Surrogate-model predictions

tetragonal SrTiO3 (I4/mcm), nearest-neighbor pair of a tantalum atom occupying a strontium site and hafnium replacing a titanium atom by ML-estimated HSE06 (remark: shallow levels aren't counted) => +3/+2 level relative to the VBM 2.83 eV